Te3Cr2CdH4O11, ML-estimated H_V: 3.5 GPa (RT)

CuMn2S3, ML-estimated H_V: 3.6 GPa (RT)

Pt0.96Au0.04, ML-estimated H_V: 0.8 GPa (RT)